# Neural-network predictions (not calculations)

## F-43m GaP(100) on C2/c Y2GeO5(10-1)
ML-r2SCAN+rVV10 with HSE06 band edges results
valence offset (film less substrate): 3.4 eV